Neural-network predictions for possibly hypothetical materials:

Calculations on Mo(111)/BaCu₂O₂(001) with ML-r2SCAN+rVV10 with HSE06 band edges (remark: this method failed a lab check) yield an n-type Schottky barrier height of 0.60 eV.
Calculations on RbKFe₂S₄ (#5) with ML-r2SCAN+rVV10 yield a hole eff. mass of 1.54 m_0.